To the reader: each result here is what a machine-learned model estimates the named functional would give, not a calculation or measurement. Some random noise has been added.

Density functional theory with surrogate HSE06 puts the pair stabilization energy (energy saved by combining two neutral defects into a neutral complex) for a pair of adjacent defects in zircon, ZrSiO4 comprising the Mn_Si substitutional defect and Ta at an interstitial site at about 6.2 eV.
Note that the surrogate HSE06 binding energy (separated minus paired, all defects neutral) for a defect pair in SiGe, ordered as zinc blende (the real alloy is random) with the C_i defect next to the Mg_Si substitutional defect is about 1.04 eV.
With surrogate HSE06, the total cluster binding energy for the SiCV complex in Ge (Fd-3m) (remark: all defects neutral) is -0.14 eV.
The total binding energy that surrogate HSE06 assigns to the dopant-decorated vacancy Be2NV in germanium (remark: all defects neutral) is about 3.0 eV.
In this work, the work of separation (relaxed, with the impurity staying on whichever surface gives the lower energy) for the Pd(111)/orthorhombic perovskite-type SrSnO3(001) boundary decorated with a sheet density of 3.3e14 S atoms per cm² (remark: not checked against measurements) at the surrogate r2SCAN level is about 0.48 J/m².
Result for the nearest-neighbour pair of F occupying one Ge site and one O atom in place of a host Si atom in SiGe, ordered as zinc blende (the real alloy is random), surrogate HSE06 level, neutral-pair binding energy (positive when the pair is more stable than its separate neutral parts): 2.5 eV.
For Sn(100) on C40-type TaSi2(10-11) with B at a dose of 1.4e15 cm^-2 trapped beneath the film (remark: this method has passed no lab check, and failed one on pairs that react), the film-substrate work of separation (including relaxation, with the impurity remaining on the surface where it is more stable) expected from surrogate r2SCAN+rVV10 is about 0.79 J/m².
In this work, the binding energy of the added interstitial for the vacancy-centred CV cluster in Ge with a single N interstitial attached (remark: all defects neutral) at the surrogate HSE06 level is 2.9 eV.
The binding energy (neutral pair relative to its separate neutral parts, positive if bound) that surrogate HSE06 assigns to the 1NN complex of Ba on the Sr sublattice with an interstitial Al atom in SrTiO3 (I4/mcm) is 0.72 eV.
Result for an extra Cl atom between lattice sites in the interfacial region of Ca/Si(001) (remark: an idealized interface), surrogate r2SCAN level, best-site segregation energy: -7.0 eV.
